Task: estimate the ML-r2SCAN meta-GGA result for Ce3Zn (space group Pm-3m).
Answer: reflectance (550 nm) 68.1 %

Task: estimate the ML-r2SCAN meta-GGA result for BaCo₃Ge₂Ir₃ (space group Cmcm).
Answer: reflectance (550 nm) 54.1 %

Q: What does ML-r2SCAN meta-GGA give for GeMg₇Mn₃Si₁₄Zn₄₂ (space group P4/mmm)?
A: The reflectance (550 nm) is 63.3 %.

Q: What does ML-r2SCAN meta-GGA give for Ag3Ti3In (space group P63/m)?
A: The reflectance (550 nm) is 55.2 %.

Q: What does ML-r2SCAN meta-GGA give for Ga4Sn2Mo (space group P31m)?
A: The reflectance (550 nm) is 61.7 %.

Q: What does ML-r2SCAN meta-GGA give for CoFeIr₂Zr₆ (space group R3)?
A: The reflectance (550 nm) is 53.5 %.

Task: estimate the ML-r2SCAN meta-GGA result for P₃Rh₄Th (space group P4/mmm).
Answer: reflectance (550 nm) 50.0 %

Task: estimate the ML-r2SCAN meta-GGA result for CaAuCd6 (space group P4/mmm).
Answer: reflectance (550 nm) 78.4 %

Q: What does ML-r2SCAN meta-GGA give for AsBi₂C₂NTh₂Ti₈ (space group Pmm2)?
A: The reflectance (550 nm) is 47.9 %.

Q: What does ML-r2SCAN meta-GGA give for Ag₁₅Ni₅Sc₁₆Ti₄ (space group I2₁2₁2₁)?
A: The reflectance (550 nm) is 49.8 %.

Task: estimate the ML-r2SCAN meta-GGA result for SbSe₂Th₂ (space group P2₁/m).
Answer: reflectance (550 nm) 30.6 %

Task: estimate the ML-r2SCAN meta-GGA result for AgCrCu₂Fe₁₁Y₂ (space group Amm2).
Answer: reflectance (550 nm) 56.4 %